According to ML-r2SCAN with HSE06 band edges, the Cl_{O} defect in Y3InO6 (R-3) (in the growth that favours it most) (remark: further charges may be stable) has a defect formation enthalpy with the Fermi energy at midgap of 1.30 eV. According to ML-r2SCAN+rVV10 with HSE06 band edges, the V_{S} defect in BiAlS3 (P2_1/m) (in the growth that favours it most) (remark: further charges may be stable) has a defect formation enthalpy with the Fermi energy at midgap of 0.80 eV. At the ML-r2SCAN with HSE06 band edges level, Se on P's site in AgGa2PSe2 (I-4m2) (in the growth that favours it most) (remark: further charges may be stable) shows a defect formation enthalpy with the Fermi energy at midgap of 0.36 eV. According to ML-r2SCAN+rVV10 with HSE06 band edges, the Zn_{Sb} defect in SbAsO3 (P2_1/c) (in the growth that favours it most) (remark: further charges may be stable) has a defect formation enthalpy with the Fermi energy at midgap of 1.27 eV. At the ML model of the study of a defect (r2SCAN, against HSE06's band edges, with one trapped carrier's self-interaction removed) level, the Al_{Mg} defect in magnesium sulfide (Fm-3m) (remark: further charges may be stable) shows an E_form (mid-gap Fermi level, growth conditions favoring the defect) of 0.05 eV. According to an ML model of the study of a defect (r2SCAN, against HSE06's band edges), the H_{i} defect in Ti3SnO8 (P2) (remark: further charges may be stable) has an E_form (mid-gap Fermi level, growth conditions favoring the defect) of -0.56 eV. At the ML-r2SCAN with HSE06 band edges level, the N_{O} defect in Yb2(CO3)3 (I2_13) (in the growth that favours it most) (remark: further charges may be stable) shows a defect formation enthalpy with the Fermi energy at midgap of 3.24 eV. At the ML-r2SCAN with HSE06 band edges level, Pt on Ca's site in CaMg2As2 (P-3m1) (in the growth that favours it most) (remark: further charges may be stable) shows a defect formation enthalpy with the Fermi energy at midgap of 2.04 eV. At the ML-r2SCAN with HSE06 band edges level, N on O's site in Ga3AlO6 (P-1) (in the growth that favours it most) (remark: further charges may be stable) shows a defect formation enthalpy with the Fermi energy at midgap of 2.48 eV. At the ML model of the study of a defect (r2SCAN+rVV10, against HSE06's band edges, with one trapped carrier's self-interaction removed) level, the As_{Se} defect in ordered ZnSe0.75Te0.25 (Pmn2_1) (remark: further charges may be stable) shows an E_form (mid-gap Fermi level, growth conditions favoring the defect) of 0.30 eV. At the ML-r2SCAN with HSE06 band edges level, the Er_{Al} defect in andalusite (Al2SiO5) (in the growth that favours it most) (remark: further charges may be stable) shows a defect formation enthalpy with the Fermi energy at midgap of 1.93 eV. According to ML-r2SCAN with HSE06 band edges, the H_{i} defect in cuprous aluminate (R-3m) (in the growth that favours it most) (remark: further charges may be stable) has a defect formation enthalpy with the Fermi energy at midgap of 1.84 eV. At the ML-r2SCAN with HSE06 band edges level, Zn on Ga's site in NiGaSeS (I212121) (in the growth that favours it most) (remark: further charges may be stable) shows a defect formation enthalpy with the Fermi energy at midgap of 0.21 eV. At the ML-r2SCAN with HSE06 band edges level, the N_{O} defect in GeTi3O7 (P2_1/m) (in the growth that favours it most) (remark: further charges may be stable) shows a defect formation enthalpy with the Fermi energy at midgap of 1.74 eV. At the ML model of the study of a defect (r2SCAN+rVV10, against HSE06's band edges) level, the Fe_{Cu} defect in ordered CuIn0.5Al0.5Te2 (I-4) (remark: further charges may be stable) shows an E_form (mid-gap Fermi level, growth conditions favoring the defect) of 0.74 eV. According to ML-r2SCAN+rVV10 with HSE06 band edges, the Mo_{V} defect in AgVO3·H2O (Pnma) (in the growth that favours it most) (remark: further charges may be stable) has a defect formation enthalpy with the Fermi energy at midgap of 0.25 eV. At the ML-r2SCAN with HSE06 band edges level, the F_{O} defect in indium germanate (Fd-3m) (in the growth that favours it most) (remark: further charges may be stable) shows a defect formation enthalpy with the Fermi energy at midgap of -1.21 eV. According to ML-r2SCAN with HSE06 band edges, the Si_{Ga} defect in gallium niobate (C2/m) (in the growth that favours it most) (remark: further charges may be stable) has a defect formation enthalpy with the Fermi energy at midgap of -0.40 eV. According to an ML model of the study of a defect (r2SCAN, against HSE06's band edges), the Cu_{i} defect in orthorhombic PZO (remark: further charges may be stable) has an E_form (mid-gap Fermi level, growth conditions favoring the defect) of 1.65 eV. According to ML-r2SCAN+rVV10 with HSE06 band edges, Se on P's site in SrIn2P2 (P63/mmc) (in the growth that favours it most) (remark: further charges may be stable) has a defect formation enthalpy with the Fermi energy at midgap of 1.27 eV. At the ML-r2SCAN+rVV10 with HSE06 band edges level, P vacancy in Na2SiP2 (Ibam) (in the growth that favours it most) (remark: further charges may be stable) shows a defect formation enthalpy with the Fermi energy at midgap of 1.67 eV. According to ML-r2SCAN with HSE06 band edges, Mg on Sn's site in SnMg2YS4 (I-42m) (in the growth that favours it most) (remark: further charges may be stable) has a defect formation enthalpy with the Fermi energy at midgap of 0.26 eV. According to an ML model of the study of a defect (r2SCAN, against HSE06's band edges, with one trapped carrier's self-interaction removed), the Ni_{Ta} defect in scandium tantalate (P2/c) (remark: further charges may be stable) has an E_form (mid-gap Fermi level, growth conditions favoring the defect) of 1.56 eV. According to an ML model of the study of a defect (r2SCAN, against HSE06's band edges), the Ni_{i} defect in BaLaAlHfO6 (R3) (remark: further charges may be stable) has an E_form (mid-gap Fermi level, growth conditions favoring the defect) of 3.77 eV. At the ML-r2SCAN+rVV10 with HSE06 band edges level, the F_{S} defect in ordered CdSe0.2S0.8 (R3m) (in the growth that favours it most) (remark: further charges may be stable) shows a defect formation enthalpy with the Fermi energy at midgap of 0.66 eV. According to an ML model of the study of a defect (r2SCAN, against HSE06's band edges), the Li_{i} defect in Cu6Zn3Sn3Se4S8 (Cm) (remark: further charges may be stable) has an E_form (mid-gap Fermi level, growth conditions favoring the defect) of 0.86 eV. According to ML-r2SCAN with HSE06 band edges, Ag on Cd's site in CdGa4P4Se (R3m) (in the growth that favours it most) (remark: further charges may be stable) has a defect formation enthalpy with the Fermi energy at midgap of 0.01 eV. According to ML-r2SCAN+rVV10 with HSE06 band edges, Al on P's site in P (P-1) (in the growth that favours it most) (remark: further charges may be stable) has a defect formation enthalpy with the Fermi energy at midgap of 1.73 eV. According to ML-r2SCAN+rVV10 with HSE06 band edges, the Al_{Zn} defect in ordered Mg0.5Zn0.5Se (Pmn2_1) (in the growth that favours it most) (remark: further charges may be stable) has a defect formation enthalpy with the Fermi energy at midgap of -0.35 eV. According to ML-r2SCAN with HSE06 band edges, the S_{Ba} defect in BaCe2CoS5 (I4/mcm) (in the growth that favours it most) (remark: further charges may be stable) has a defect formation enthalpy with the Fermi energy at midgap of 1.70 eV. At the ML-r2SCAN with HSE06 band edges level, Zn vacancy in ZnAs2 (P21/c) (in the growth that favours it most) (remark: further charges may be stable) shows a defect formation enthalpy with the Fermi energy at midgap of 1.22 eV. At the ML-r2SCAN with HSE06 band edges level, the Hf_{La} defect in LaBi3Sn3Se3S9 (R3c) (in the growth that favours it most) (remark: further charges may be stable) shows a defect formation enthalpy with the Fermi energy at midgap of 0.76 eV.